Every entry in this file is a machine-learned estimate of what the listed functional would return, not a calculated or measured result. Some random noise has been added.

What does estimated r²SCAN give for the interfacial dopant segregation energy of a single N interstitial at the Si (110) face beneath a layer of NbGe$_{2}$ (remark: an idealized interface)? -1.5 eV.
For the impurity-modified work of separation for the Pt (001)/lithium niobate-type LiNbO$_{3}$ (11$\bar{2}$0) interface with Cl at 0.45 monolayer coverage (remark: this method failed a lab check: a work of adhesion's change between two substrates), the estimated r²SCAN+rVV10 value is 0.3 J m⁻².
At the estimated HSE level, the incremental interstitial binding energy for a single Hf interstitial bound to a vacancy with two Sb on neighbouring lattice sites in diamond cubic elemental silicon (remark: all defects neutral) is 2.6 eV.
In the case of amorphous Lu$_{0.8}$Nb$_{0.2}$O$_{1.7}$ on Ge (001) with Zr at an interstitial site at the interface (remark: an idealized interface; a learned potential made the glass), the segregation energy (best interface site versus semiconductor bulk, negative values favour pile-up) from estimated r²SCAN is -4.96 eV.
Result for an overlayer of Rh (001) on delafossite-type PdCoO$_{2}$ (01$\bar{1}$2) with O at 1.00 monolayer coverage at the buried interface (remark: not checked against measurements), estimated r²SCAN level, film-substrate work of separation (including relaxation, with the impurity remaining on the surface where it is more stable): about 1.6 J m⁻².
Within estimated HSE, the incremental interstitial binding energy for the vacancy-dopant cluster BeV in diamond cubic Si (Fd-3m) after capturing the H interstitial (remark: all defects neutral) comes to 2.39 eV.
The neutral complex binding energy for a single Ta adatom with an adsorbed B atom as its nearest neighbour in 1L-MoTe$_{2}$, according to estimated HSE, is 0.15 eV.
Estimated HSE | interstitial Mn neighboring interstitial B in zincblende Si₀.₅Ge₀.₅ (modeled as an ordered alloy) | binding energy (positive if they attract) (between neutral defects) | 2.4 eV
Estimated r²SCAN+rVV10 relaxed interfacial work of separation for the Bi (0001)/Ti-ended 211 MAX-type Ti$_{2}$AlN (0001) interface with an amount of B equivalent to 1.14 ML (remark: this method has passed no lab check, and failed one on pairs that react): 1.5 J m⁻².
[estimated HSE] The neutral-pair binding energy for an extra Mn atom on the monolayer next to a single Sb atom replacing Se in 1L-WSe$_{2}$ is 1.76 eV.
For the binding energy of the complex for neutral pair from neutral constituents (positive = bound) of the C(Si)–Re(Ge) center in zinc blende SiGe (alloy with ordered site occupancy), estimated HSE yields 0.7 eV.
Using estimated r²SCAN+rVV10, we find that the work of adhesion (energy per area to part the interface into relaxed surfaces, leaving the impurity where the energy is lower) for Ni (001) on TiO2-ended cubic perovskite-type SrTiO$_{3}$ (001) with 10.5 atoms/nm² of Mn trapped beneath the film (remark: this method failed a lab check: a work of adhesion's change between two substrates) is about 2.94 J m⁻².
Question: For the N interstitial held at a vacancy decorated with one S on adjacent substitutional sites in diamond-cubic germanium (Fd$\bar{3}$m), what is the neutral-interstitial binding energy in estimated HSE? Answer: 3.3 eV.
Result for one F atom in an interstitial position placed at the IrGa-on-Si (111) interface (remark: an idealized interface), estimated r²SCAN level, best-site segregation energy: about -1.7 eV.
For a system consisting of interstitial Pd next to interstitial vanadium in α-quartz SiO2 (P3221), the estimated HSE complex binding energy for neutral defects (energy released on pairing) is about 2.07 eV.
Q: What is the estimated r²SCAN interfacial dopant segregation energy for O at an interstitial site in the interfacial region of amorphous La$_{2}$O$_{3}$/Ge (001) (remark: an idealized interface; a learned potential made the glass)? A: -1.0 eV.
The separation energy per unit area (after relaxation, impurity kept on the side that minimizes the energy) that estimated r²SCAN assigns to the Fe (110)/Hf-ended orthorhombic perovskite-type SrHfO$_{3}$ (010) interface after the addition of H at an areal density of 6.0 nm^-2 (remark: not checked against measurements) is 0.8 J m⁻².
When a pair made of interstitial Co and Be on a lattice site (Co_i–Be_Ge) in diamond-cubic germanium (Fd-3m) is treated with estimated HSE, the binding energy of the complex for neutral pair from neutral constituents (positive if bound) is 1.7 eV.
